Estimates for ideal, clean interfaces

1. P-3m1 Li₂CeP₂(0001) covered by P6₃/mmc C(0001): surrogate r2SCAN+rVV10 (remark: this method failed a lab check: work of separation) work of separation 0.3 J/m²
2. Fd-3m ZnAl₂S₄(100) covered by F-43m BeS(100): surrogate r2SCAN+rVV10 work of separation 2.2 J/m²
3. Fm-3m RbCl(110) covered by Pm-3m ErMg(111): surrogate r2SCAN+rVV10 (remark: this method failed a lab check: work of separation) work of separation 0.5 J/m²
4. Im-3m Nb(110) covered by I4/mmm NbPd₃(001): surrogate r2SCAN+rVV10 work of separation 5 J/m²
5. R-3c GaF₃(11-20) covered by P-62m TaN(11-20): surrogate r2SCAN+rVV10 (remark: this method failed a lab check: work of separation) work of separation 1.2 J/m²
6. R-3m B₁₃C₂(01-12) covered by Fd-3m LuRh₂(110): surrogate r2SCAN+rVV10 work of separation 4.3 J/m²
7. I4/mcm KN₃(001) covered by Fm-3m SrSe(100): surrogate r2SCAN+rVV10 work of separation 0.4 J/m²
8. P63/mmc Zr(10-10) on Pcca BiGaO3(100): surrogate r2SCAN+rVV10 (remark: this method failed a lab check: work of separation) work of separation 4.6 J/m²
9. Fddd TiGe₂(111) covered by P6₃/mmc Zr₃Al₃C₅(0001): surrogate r2SCAN+rVV10 work of separation 2 J/m²
10. CuZn(110) on top of Ta₂C(01−12): surrogate r2SCAN+rVV10 (remark: this method has passed no lab check, and failed one on pairs that react) work of separation 3.4 J/m²
11. Pc Ag₂ZnSiS₄(010) covered by Fm-3m Au(100): surrogate r2SCAN+rVV10 (remark: this method failed a lab check: work of separation) work of separation 1 J/m²
12. Fm-3m Ca(100) on P63/mmc VP(10-10): surrogate r2SCAN+rVV10 work of separation 2 J/m²
13. Pd(111) on top of Sn-ended Zr₂SnC(0001): surrogate r2SCAN+rVV10 (remark: this method has passed no lab check, and failed one on pairs that react) work of separation 3.8 J/m²
14. Fm-3m Ir(111) covered by Pnnm PtGe₂(010): surrogate r2SCAN+rVV10 work of separation 3.3 J/m²
15. Fm-3m Rh(100) covered by P6₃/mmc Ti₂InN(0001): surrogate r2SCAN+rVV10 work of separation 6.5 J/m²
16. Im-3m Nb(100) covered by P-6m2 ZrTe(10-10): surrogate r2SCAN+rVV10 work of separation 1.9 J/m²
17. R-3m NaLuS₂(0001) covered by P4/mmm MnPt(101): surrogate r2SCAN+rVV10 (remark: this method failed a lab check: work of separation) work of separation 0.4 J/m²
18. P-3m1 ZrS₂(0001) covered by I-42d CuInTe₂(103): surrogate r2SCAN+rVV10 work of separation 0.3 J/m²
19. I4/mmm Pt2Si(112) on Pnma LaLuO3(100): surrogate r2SCAN+rVV10 (remark: this method failed a lab check: work of separation) work of separation 1.7 J/m²
20. I41md TaAs(001) on I4/mmm In(101): surrogate r2SCAN+rVV10 work of separation 3 J/m²
21. I4/m Ti5Te4(110) on Fm-3m SrF2(111): surrogate r2SCAN+rVV10 (remark: this method failed a lab check: work of separation) work of separation 0.5 J/m²
22. P4₂/mnm MgF₂(110) covered by Cmcm ScSi(010): surrogate r2SCAN+rVV10 (remark: this method failed a lab check: work of separation) work of separation 0.6 J/m²
23. P4/mbm Mo₃B₂(110) covered by P-3m1 Ti₂O(01-11): surrogate r2SCAN+rVV10 work of separation 4.5 J/m²
24. Pnma YFeO₃(110) covered by Pm-3m TbMg(110): surrogate r2SCAN+rVV10 (remark: this method failed a lab check: work of separation) work of separation 2.8 J/m²
25. P-3m1 Co₂AlSi₂(01-11) covered by Pm-3m TmAu(110): surrogate r2SCAN+rVV10 work of separation 2.8 J/m²
26. P4₂/mnm RuO₂(100) covered by Pm-3m MgAu(111): surrogate r2SCAN+rVV10 work of separation 1.9 J/m²
27. I4/mcm CoSn2(100) on R-3m Bi(0001): surrogate r2SCAN+rVV10 work of separation 0.7 J/m²
28. Pnma SrCO₃(001) covered by I4₁/a CaZnF₄(101): surrogate r2SCAN+rVV10 work of separation 1.1 J/m²
29. P-4m2 AlInP₂(112) [zincblende (110)] covered by P6₃/mmc La(0001): surrogate r2SCAN+rVV10 (remark: this method failed a lab check: work of separation) work of separation 2.1 J/m²
30. Pm-3m SrMg(100) covered by Pm-3m PrMg(100): surrogate r2SCAN+rVV10 work of separation 1.3 J/m²
31. Zr(0001) on top of MoN(10−11): surrogate r2SCAN+rVV10 (remark: this method has passed no lab check, and failed one on pairs that react) work of separation 4.5 J/m²
32. Pm-3m LaMg(111) covered by P4/mmm FePt(100): surrogate r2SCAN+rVV10 work of separation 3.4 J/m²